Properties predicted by machine learning for possibly hypothetical materials.

1. In4As2Se3 in P3m1, Se vacancy, in the growth that favours it most: ML-r2SCAN+rVV10 with HSE06 band edges (remark: further charges may be stable) formation energy with Fermi level in mid gap 1.02 eV